Estimates, from a fitted model

Columns: ML-estimated Debye temperature [K]; ML-estimated point of fusion [K]; ML-estimated enthalpy of formation from the elements [eV per atom]
thallium(III) chloride, 123 440 -0.82
PdGdSe, 206 1700 -1.37
BiMg [No. 194], 156 740 -0.27
V0.06Nb0.94, 269 2400 -0.02
Ga₆SbP₅, 395 1400 -0.44
NiTbGe₄, 325 1200 -0.51
Ni0.99Pd0.01, 462 1700 -0.01
Co3GaO, 373 1400 -0.64
TmGaCu4, 325 1300 -0.34
Ti₀.₈₆₇Fe₁.₄₁₃Os₀.₀₅Sb, 376 1500 -0.40
Ti2.51Ni2Sn0.49, 360 1600 -0.45
Ni₄CeSb₁₂, 264 1200 -0.32
WBaSr₂O₆, 325 2300 -2.96
Zn₂Pr₃As₆ [No. 12], 279 1600 -1.00
PtNiEu [No. 186], 212 1600 -0.68
CdPtCl₆, 179 660 -0.89
GeCl2, 184 420 -0.91
Tb₂IFeO₆, 354 1700 -2.56
In₇Pt₂Zr, 210 1200 -0.51
Li2Ta4Se11, 186 1300 -0.93
BaCoGe3 [I4mm], 299 1200 -0.43
TeO6N2F4, 203 330 -0.80
Ni₃MgN, 342 1400 -0.30
Gd₃C₂ [No. 12], 243 1700 -0.44
P₀.₈As₀.₂, 290 890 -0.04
SrNiBO4, 431 1600 -2.39
Mg3Sb0.8As1.2, 284 1400 -0.65
CsCaAs, 172 1300 -1.01
Fe₆.₂Ni₀.₈ [No. 225], 423 1600 -0.01
ZrNb2Ni [Im-3m], 258 1600 -0.19
PdRe, 383 2200 -0.04
Si₃Pb₇S₂O₁₅, 230 1100 -1.86